Surrogate-model predictions

At the ML-predicted r2SCAN+rVV10 level, VRh3(100) (Pm-3m) covered by Ru(0001) (P6_3/mmc) shows an interface separation energy of 5.49 J m-2.
At the ML-predicted r2SCAN+rVV10 level, I4/mmm MoSi2(101) on P4/mcc TaTe4(100) shows an interface separation energy of 1.02 J m-2.
According to ML-predicted r2SCAN+rVV10, BeSe(100) (F-43m) covered by Nb5Si3(110) (I4/mcm) (remark: this method failed a lab check: work of separation) has an interface separation energy of 2.01 J m-2.
According to ML-predicted r2SCAN+rVV10, Ca4Sb2O(001) (I4/mmm) covered by CoPt(101) (P4/mmm) (remark: this method failed a lab check: work of separation) has an interface separation energy of 1.78 J m-2.
At the ML-predicted r2SCAN+rVV10 level, TiSi2(001) (Fddd) covered by YSi2(001) (I4_1/amd) shows an interface separation energy of 2.37 J m-2.
According to ML-predicted r2SCAN+rVV10, I41md NbP(101) on Fm-3m Th(111) has an interface separation energy of 3.5 J m-2.
At the ML-predicted r2SCAN+rVV10 level, 6H SiC(0001)B covered by Co2Al9(101) (P2_1/c) (remark: this method failed a lab check: work of separation) shows an interface separation energy of 3.73 J m-2.
At the ML-predicted r2SCAN+rVV10 level, Co2Al9(101) (P2_1/c) covered by Zn(0001) (P6_3/mmc) shows an interface separation energy of 2.23 J m-2.
At the ML-predicted r2SCAN+rVV10 level, HfMo2(110) (Fd-3m) covered by Nb5Ge3(110) (I4/mcm) shows an interface separation energy of 5.01 J m-2.
According to ML-predicted r2SCAN+rVV10, Cu2ZnSiTe4(001) (I-42m) covered by SrMg(100) (Pm-3m) (remark: this method failed a lab check: work of separation) has an interface separation energy of 1.88 J m-2.
According to ML-predicted r2SCAN+rVV10, YGa2(0001) (P6/mmm) covered by Ba2Nb5O9(001) (P4/mmm) has an interface separation energy of 2.23 J m-2.
At the ML-predicted r2SCAN+rVV10 level, Ca4Al6O13(100) (I-43m) covered by TaB2(10-12) (P6/mmm) (remark: this method failed a lab check: work of separation) shows an interface separation energy of 1.8 J m-2.
At the ML-predicted r2SCAN+rVV10 level, TiGe2(010) (Fddd) covered by Pd(111) (Fm-3m) shows an interface separation energy of 3.6 J m-2.
At the ML-predicted r2SCAN+rVV10 level, Sb2TeSe2(0001) (R3m) covered by LaCu2(0001) (P6/mmm) (remark: this method failed a lab check: work of separation) shows an interface separation energy of 1.54 J m-2.
According to ML-predicted r2SCAN+rVV10, AgIn5Se8(001) (P-42m) covered by Bi2OS2(001) (P4/nmm) has an interface separation energy of 0.38 J m-2.
According to ML-predicted r2SCAN+rVV10, F-43m GaP(111)B on P63/mmc Li3As(10-10) has an interface separation energy of 1.09 J m-2.
According to ML-predicted r2SCAN+rVV10, Li(110) (Im-3m) covered by Ni3C(01-12) (R-3c) has an interface separation energy of 2.63 J m-2.
According to ML-predicted r2SCAN+rVV10, Rb2TeCl6(111) (Fm-3m) covered by SrBiO3(011) (P2_1/c) has an interface separation energy of 0.38 J m-2.
According to ML-predicted r2SCAN+rVV10, Hf5Te4(100) (I4/m) covered by HfW2(110) (Fd-3m) has an interface separation energy of 2.23 J m-2.
According to ML-predicted r2SCAN+rVV10, CaSnO3(10-14) (R-3) covered by Sr2Nb2O7(010) (Cmc2_1) has an interface separation energy of 1.21 J m-2.
According to ML-predicted r2SCAN+rVV10, HfSe3(001) (P2_1/m) covered by Mo(110) (Im-3m) (remark: this method failed a lab check: work of separation) has an interface separation energy of 2.13 J m-2.
According to ML-predicted r2SCAN+rVV10, Zn3P2(001) (P4_2/nmc) covered by SrSnO3(010) (Pnma) has an interface separation energy of 1.19 J m-2.
According to ML-predicted r2SCAN+rVV10, Tm2O2S(0001) (P-3m1) covered by RuAl(111) (Pm-3m) (remark: this method failed a lab check: work of separation) has an interface separation energy of 1.99 J m-2.
At the ML-predicted r2SCAN+rVV10 level, Ga2AsP(100) (P-4m2) [zincblende (110)] covered by Ag2MoO4(110) (Fd-3m) shows an interface separation energy of 1.18 J m-2.